Estimated by a model fitted to DFT

ML-estimated HSE06 run on wurtzite GaN, nearest-neighbour pair of one Zr atom in place of a host Ga atom and the Mn_Ga substitutional defect (remark: shallow levels aren't counted) finished: +2/+1 transition level relative to the CBM (downward) = 2.79 eV
surrogate HSE06 run on HfZrO4 (space group Pc), Mn_Hf-V_O pair, an ordered alloy (remark: shallow levels aren't counted) finished: 0/-1 level below the conduction band minimum = 1.46 eV
ML-estimated HSE06 run on β-Si3N4, Na_Si-Se_N complex (remark: shallow levels aren't counted) finished: transition level below conduction band (+2/+1) = 5.75 eV
surrogate HSE06 run on wurtzite AlN, Hf in place of one Al atom paired with substitutional Se on the N sublattice (remark: shallow levels aren't counted) finished: charge transition level (0/-1) below the conduction band minimum = 0.18 eV
estimated HSE06 run on diamond cubic Si (space group Fd-3m), complex of platinum substituting for silicon and an extra, interstitial nitrogen atom (remark: shallow levels aren't counted) finished: charge transition level (+1/0) below the conduction band minimum = 0.8 eV